Surrogate-model predictions

Compound, Theory, Remark, Ideal work of separation [J m⁻²]
P63/mmc Co (0001)/Fm-3m Au (110), surrogate r²SCAN+rVV10, -, 2.8
P63/mmc BaAgSb (10-10)/Pnma SnSe (100), surrogate r²SCAN+rVV10, -, 0.7
I4/mmm Gd2BiO2(001) on Cmcm HfSi2(010), surrogate r²SCAN+rVV10, -, 2.5
P63/mmc Be(0001) on R-3m CdCl2(0001), surrogate r²SCAN+rVV10, this method failed a lab check: work of separation, 0.1
Pm-3m YPt3 (100)/I41/amd ScPO4 (110), surrogate r²SCAN+rVV10, this method failed a lab check: work of separation, 0.9
Pm-3m CuAu3(111) on I4/mcm Ta2Si(112), surrogate r²SCAN+rVV10, -, 3.8
P63/mmc Hf (10-11)/Fm-3m NdSe (100), surrogate r²SCAN+rVV10, -, 1.9
P63/mmc V2AlC (10-10)/I4/mmm WSi2 (101), surrogate r²SCAN+rVV10, -, 2.2
Pnma GeSe(001) on P-43m Cu3NbSe4(100), surrogate r²SCAN+rVV10, -, 0.5
I4/m Zr5Te4(110) on Fm-3m LiF(100), surrogate r²SCAN+rVV10, this method failed a lab check: work of separation, 0.4
Fm-3m TiC (100)/I4/mcm Zr2Ni (101), surrogate r²SCAN+rVV10, -, 2.8
Pnma YAlO3 (110)/P312 SrGeTeO6 (0001), surrogate r²SCAN+rVV10, -, 1.8
TiN (001) on a Ti-terminated CaTiO3 (010) substrate, surrogate r²SCAN+rVV10, this method failed a lab check: a work of adhesion's change between two substrates, 2.1
Im-3m Ta (111)/I4/mcm Ir3Si (110), surrogate r²SCAN+rVV10, -, 6.9
Pm-3m Mg3NF3 (100)/R-3m LiRhO2 (10-14), surrogate r²SCAN+rVV10, -, 2.5
Im-3m Li (100)/R-3m HgIn (10-14), surrogate r²SCAN+rVV10, -, 1.8
Al (001) on a Ta-terminated Ta2N (10−11) substrate, surrogate r²SCAN+rVV10, "this method has passed no lab check, and failed one on pairs that react", 3.9
Bi(0001) on HfSi(111) (FeB structure), surrogate r²SCAN+rVV10, "this method has passed no lab check, and failed one on pairs that react", 0.9
Pm-3m TbMg(100) on I4/mmm NbGa3(101), surrogate r²SCAN+rVV10, -, 3
Fm-3m Cu (110)/P63/mmc Hf (0001), surrogate r²SCAN+rVV10, -, 3.8
Pnma MgB4(101) on Pm-3m CsBr(110), surrogate r²SCAN+rVV10, -, 0.6
I-42d CaGeN2(001) on Pa-3 SrN2O6(100), surrogate r²SCAN+rVV10, -, 1.2
Cc Cu2SnS3 (010)/F-43m HoAuSn (110), surrogate r²SCAN+rVV10, -, 1.7
Pm-3n Nb3Sn (110)/Fm-3m Ca (111), surrogate r²SCAN+rVV10, -, 2
I4/mmm WSi2(110) on Fm-3m Rh2P(110), surrogate r²SCAN+rVV10, -, 3.9
Ibam V6Si5(110) on P-3m1 Sb2Te(0001), surrogate r²SCAN+rVV10, -, 1.6
Cmcm BaZnOS(010) on I-4 ZnIn2Te4(001), surrogate r²SCAN+rVV10, -, 0.5
P63/mmc YSF (10-10)/P-3m1 CaMg2As2 (10-11), surrogate r²SCAN+rVV10, -, 0.6
P4/mmm FeNi(001) on Ibam SiS2(110), surrogate r²SCAN+rVV10, this method failed a lab check: work of separation, 1.1
Pnma TiSi (001)/P63/mmc Tm (10-11), surrogate r²SCAN+rVV10, -, 3.1
R-3m KSmS2(0001) on I4/mmm Th2N2Te(101), surrogate r²SCAN+rVV10, -, 1
Im-3m Mo (100)/Pnnm RuSb2 (101), surrogate r²SCAN+rVV10, this method failed a lab check: work of separation, 3.3